Estimated by a model fitted to DFT

Formula  Space group  System  Theory  Remark  +1/0 thermodynamic level (from VBM) [eV]
monoclinic HfO2  P21/c  Mn_Hf-O_i complex  surrogate HSE06  shallow levels aren't counted  1.13